Surrogate-model predictions.

We ran ML-r²SCAN on Sr6InIr2O12 in I4mm and found that its ħω_p is 1.6 eV.
When AcHCl2 in P21212 is calculated with ML-r²SCAN, the hole effective mass is 3 m₀.
We ran ML-HSE06+D3 on MgKI₃ in R-3, no. 148 and found that its predicted bandgap energy is 4.6 eV.
We ran ML-r²SCAN on PrBi₂O₄I(001) in P4/mmm, no. 123 (remark: 4f levels left out) and found that its E_vac − E_VBM is 6.8 eV.